CsTlH2Cl6 (R3) by ML-r2SCAN+rVV10 shifted to the HSE06 gap -> double refraction at long wavelengths 0.033
Ra2CuCoO2Se2 (P3m1) by ML-r2SCAN+rVV10 shifted to the HSE06 gap -> double refraction at long wavelengths 0.218